Estimates for ideal, clean interfaces

formula, theory, remark, work of separation [J/m²]
Ca4As2O(001) covered by β-Co(100), estimated r2SCAN+rVV10, this method failed a lab check: work of separation, 1.39
Ni2In3(10-10) covered by Au(111), estimated r2SCAN+rVV10, -, 2.43
InF3(01-12) covered by α-W(110), estimated r2SCAN+rVV10, this method failed a lab check: work of separation, 1.86
ScN(100) covered by monoclinic BiVO4(010), estimated r2SCAN+rVV10, -, 1.08
Fd-3m LaMg2(100) on Pm-3m AuZn(110), estimated r2SCAN+rVV10, -, 2.46
ZnAl2S4(100) covered by VNi3(001), estimated r2SCAN+rVV10, this method failed a lab check: work of separation, 2.52
Cr(110)/graphite-type C(0001) stack, estimated r2SCAN+rVV10, this method failed its lab check, 1.14
Fddd TiSi2(001) on Fddd RuGa2(010), estimated r2SCAN+rVV10, this method failed a lab check: work of separation, 3.68
Cd(10-11) covered by Ta2C(0001), estimated r2SCAN+rVV10, -, 3.16
La2O2S(01-11) covered by ZnGeN2(100), estimated r2SCAN+rVV10, -, 1.49
NiSb2(101) covered by HfW2(111), estimated r2SCAN+rVV10, -, 3.18
Mg4Nb2O9(0001) covered by ZnTe(111)B, estimated r2SCAN+rVV10, -, 0.75
ScAl3C3(0001) covered by Pt(100), estimated r2SCAN+rVV10, this method failed a lab check: work of separation, 3.2
t-ZrO2(100) covered by GdTaO4(001), estimated r2SCAN+rVV10, -, 1.63
LiCoO2(0001) covered by Sr2ZnN2(110), estimated r2SCAN+rVV10, -, 1.26
6H SiC(0001)B covered by AlTi4N3(0001), estimated r2SCAN+rVV10, this method failed a lab check: work of separation, 6.18